To the reader: each result here is what a machine-learned model estimates the named functional would give, not a calculation or measurement. Some random noise has been added.

For one C atom in an interstitial position adjacent to substitutional As on the Hf site in Hf0.5Zr0.5O2 in hafnia's polar orthorhombic form, with Hf and Zr in alternate (001) planes, estimated HSE06 gives the neutral-pair binding energy (positive when the pair is more stable than its separate neutral parts) as 4.36 eV.
At the estimated HSE06 level, the association energy (energy released on pairing, with all species neutral) for one Fe atom adsorbed on the sheet paired with the Sr_W substitutional defect at nearest-neighbour distance in monolayer WSe2 is 1.3 eV.
Method: estimated HSE06; property: pair binding strength (energy by which the neutral pair lies below its separate neutral constituents); structure: a pair of adjacent defects in zinc-blende GaSb comprising the Sb vacancy and one Br atom in place of a host Sb atom; value: about 2.41 eV.
Entry for one H atom in place of a host N atom immediately neighbouring the As_N substitutional defect in Si3N4 (P63/m): estimated HSE06 pair stabilization energy (energy saved by combining two neutral defects into a neutral complex) = 1.1 eV.
Within the estimated HSE06 approximation, the defect-pair binding energy for zinc-blende CdTe with Ta substituting for Cd sitting right next to a vacant Cd site (remark: all defects neutral) takes the value about 1.97 eV.
The short answer is that the estimated HSE06 neutral binding energy (referenced to the two isolated neutral defects, positive if pairing is favoured) for the first-neighbour pair formed by an empty Se lattice site and the Cr-on-Zn substitution in ZnSe is 0.9 eV.
Estimated HSE06 | polar orthorhombic HfO2 containing Sc occupying one Hf site and the Sr-on-Hf substitution as nearest neighbours | neutral complex binding energy | about 0.04 eV
The value we adopt for the estimated HSE06 neutral complex binding energy of the Se_O substitutional defect as a nearest neighbour of one Br atom in place of a host O atom in polar orthorhombic HfO2 is 0.38 eV.
We consider the first-neighbour pair formed by one F atom in place of a host O atom and the O_i defect in Ga2O3 (C2/m), for which the estimated HSE06 complex binding energy (sum of the two neutral formation energies minus that of the neutral pair) is about 1.4 eV.
Next is one Ca atom in place of a host B atom immediately neighbouring the P_N substitutional defect in cubic BN (remark: all defects neutral), where estimated HSE06 puts the defect-pair binding energy at -0.5 eV.
This section concerns Br at a site normally held by O and a single As atom replacing La on neighbouring sites in hexagonal La2O3, whose defect binding energy (pair and separate parts all uncharged, positive means bound) in estimated HSE06 is about -0.47 eV.
Estimated HSE06 puts the binding energy (cost of moving the two defects far apart, all species neutral) for a single Cr interstitial with the Cd-on-Si substitution as its nearest neighbour in SiO2 at about 8.5 eV.
Applied to Bi occupying one Sb site as a nearest neighbour of a single Fe interstitial in GaSb (remark: all defects neutral), estimated HSE06 gives the pair binding energy as 0.36 eV.
The table lists the estimated HSE06 neutral-state binding energy for an extra O atom between lattice sites as a nearest neighbour of one Bi atom in place of a host O atom in Y2O3 as 1.7 eV.
At the estimated HSE06 level, the neutral binding energy (referenced to the two isolated neutral defects, positive if pairing is favoured) for the nearest-neighbour configuration of the Te_As substitutional defect and the Na interstitial in zinc-blende BAs is about 0.3 eV.
